amorphous Ge52S48 / ML-r²SCAN+rVV10 (remark: a learned potential made the glass) / Young's modulus of elasticity 37.4 GPa